Output of a DFT surrogate for known or invented materials.

## interface of β-Al0.75In0.25GaO3 with β-(Al0.375Ga0.625)2O3, (001) orientation, at the in-plane lattice constant of β-In0.5Ga1.5O3
an ML model of a dielectric-dependent hybrid with spin–orbit coupling results
remark: this method failed a lab check
valence band offset ΔEv (positive if lower in β-Al0.75Ga1.25O3): 0.01 eV

## VO(PO4) [P4/nmm]
ML-r²SCAN results
static dielectric constant ε0: 10.6